Estimates from a network trained on simulations for real and hypothetical materials (not first-principles results).

## Zr5Si3 on 3C-SiC(001)
ML-r²SCAN results
interfacial energy per unit area (γ_int): 1.99 J/m2

## ScAs on Si(111), with segregated S
ML-r²SCAN results
interfacial energy per unit area (γ_int): 0.45 J/m2

## ZrAg on AlSb(110)
ML-r²SCAN results
interfacial energy per unit area (γ_int): 0.03 J/m2

## ZrH on AlN(0001)
ML-r²SCAN results
interfacial energy per unit area (γ_int): 1.47 J/m2